1. LiVO3 (#11), lithium self-interstitial: ML-DD-RSH-CAM (remark: further charges may be stable) charge-state transition level (+/0) referenced to the VBM 3.9 eV